compound; space group; functional; ion-clamped dielectric constant
CdTaO3; P-1; ML-HSE06; 5.14